All values below are estimates from a machine-learned model of what the named method would give, not calculations or measurements. Some random noise has been added.

Going by ML-predicted HSE06, the pair stabilization energy (energy saved by combining two neutral defects into a neutral complex) for an interstitial Au atom as a nearest neighbour of substitutional W in Si (Fd-3m) should be 2.97 eV.
Here the defect-pair binding energy for a pair of adjacent defects in Si comprising a substitutional Pd atom and substitutional Ni (remark: all defects neutral) is given by ML-predicted HSE06 as 0.47 eV.
For Y on the Ge sublattice and substitutional Re on neighbouring sites in Ge (Fd-3m) (remark: all defects neutral), the defect-defect binding energy expected from ML-predicted HSE06 is about 1.6 eV.
Our ML-predicted HSE06 estimate of the binding energy (neutral pair relative to its separate neutral parts, positive if bound) for an extra Cu atom between lattice sites and one Na atom in an interstitial position on neighbouring sites in Ge is 1.07 eV.
For a single Al interstitial added to a cluster of three In substituted next to a vacancy in silicon, ML-predicted HSE06 gives the trapping energy (energy released when the neutral cluster binds one more neutral interstitial) as about 2.0 eV.
